Formula & Functional & Remark & Result \\
\hline
In0.5Ga0.5As/In0.1875Al0.8125P on InP(110) & ML-HSE06 + spin-orbit coupling & this method failed a lab check & band offset CBM(In$_{0.1875}$Al$_{0.8125}$P) − CBM(In$_{0.5}$Ga$_{0.5}$As) 0.42 eV \\
In0.8125Ga0.1875As0.9375Sb0.0625/In0.1875Al0.8125P0.25Sb0.75 on Zn0.125Cd0.875Se(001) & ML-HSE06 + spin-orbit coupling & this method failed a lab check & band offset CBM(In$_{0.1875}$Al$_{0.8125}$P$_{0.25}$Sb$_{0.75}$) − CBM(In$_{0.8125}$Ga$_{0.1875}$As$_{0.9375}$Sb$_{0.0625}$) 1.18 eV \\
interface of In$_x$Ga$_{1-x}$P (x = 0.5) with Al$_{0.3125}$Ga$_{0.6875}$As$_{0.6875}$P$_{0.3125}$ (substrate: Si(001)) & ML-HSE06 + spin-orbit coupling & this method failed a lab check & band offset CBM(Al$_{0.3125}$Ga$_{0.6875}$As$_{0.6875}$P$_{0.3125}$) − CBM(In$_{0.5}$Ga$_{0.5}$P) 0.10 eV \\
interface of Si$_{0.09375}$Ge$_{0.875}$Sn$_{0.03125}$ with Ge (substrate: Ge(110)) & ML-HSE06 + spin-orbit coupling & this method failed a lab check & band offset CBM(Ge) − CBM(Si$_{0.09375}$Ge$_{0.875}$Sn$_{0.03125}$) 0.02 eV \\
interface of In$_x$Ga$_{1-x}$As (x = 0.375) with InP (substrate: In$_{0.125}$Ga$_{0.875}$As(001)) & ML-HSE06 + spin-orbit coupling & this method failed a lab check & band offset CBM(InP) − CBM(In$_{0.375}$Ga$_{0.625}$As) 0.21 eV \\
interface of Cd$_x$Mg$_{1-x}$S (x = 0.4375) with Si$_{0.59375}$Ge$_{0.3125}$Sn$_{0.09375}$ (substrate: Zn$_{0.6875}$Cd$_{0.3125}$S(001)) & ML-HSE06 + spin-orbit coupling & this method failed a lab check & band offset CBM(Si$_{0.59375}$Ge$_{0.3125}$Sn$_{0.09375}$) − CBM(Cd$_{0.4375}$Mg$_{0.5625}$S) -0.09 eV \\
interface of In$_x$Ga$_{1-x}$As (x = 0.875) with In$_{0.6875}$Al$_{0.3125}$As$_{0.8125}$Sb$_{0.1875}$ (substrate: InP(001)) & ML-HSE06 + spin-orbit coupling & this method failed a lab check & band offset CBM(In$_{0.6875}$Al$_{0.3125}$As$_{0.8125}$Sb$_{0.1875}$) − CBM(In$_{0.875}$Ga$_{0.125}$As) 0.45 eV \\
interface of Si$_{1-x}$Ge$_x$ (x = 0.75) with Zn$_{0.5}$Cd$_{0.5}$S$_{0.25}$Se$_{0.75}$ (substrate: Si$_{0.03125}$Ge$_{0.96875}$(001)) & ML-HSE06 + spin-orbit coupling & this method failed a lab check & band offset CBM(Zn$_{0.5}$Cd$_{0.5}$S$_{0.25}$Se$_{0.75}$) − CBM(Si$_{0.25}$Ge$_{0.75}$) -0.29 eV \\
interface of In$_{0.3125}$Ga$_{0.6875}$As$_{0.125}$Sb$_{0.875}$ with InAs$_{1-x}$P$_x$ (x = 0.8125) (substrate: InP(001)) & ML-HSE06 + spin-orbit coupling & this method failed a lab check & band offset CBM(InAs$_{0.1875}$P$_{0.8125}$) − CBM(In$_{0.3125}$Ga$_{0.6875}$As$_{0.125}$Sb$_{0.875}$) -0.38 eV \\
interface of In$_{0.25}$Al$_{0.125}$Ga$_{0.625}$N with GaN (substrate: AlN(0001)) & ML-HSE06 + spin-orbit coupling & this method failed a lab check & band offset CBM(GaN) − CBM(In$_{0.25}$Al$_{0.125}$Ga$_{0.625}$N) 0.60 eV \\
interface of Si$_{1-x}$Ge$_x$ (x = 0.65625) with Si$_{1-x}$Sn$_x$ (x = 0.09375) (substrate: Si$_{0.25}$Ge$_{0.75}$(001)) & ML-HSE06 + spin-orbit coupling & this method failed a lab check & band offset CBM(Si$_{0.90625}$Sn$_{0.09375}$) − CBM(Si$_{0.34375}$Ge$_{0.65625}$) -0.39 eV \\
interface of In$_{0.625}$Ga$_{0.375}$As$_{0.9375}$P$_{0.0625}$ with In$_x$Al$_{1-x}$As (x = 0.75) (substrate: InP(001)) & ML-HSE06 + spin-orbit coupling & this method failed a lab check & band offset CBM(In$_{0.75}$Al$_{0.25}$As) − CBM(In$_{0.625}$Ga$_{0.375}$As$_{0.9375}$P$_{0.0625}$) 0.23 eV \\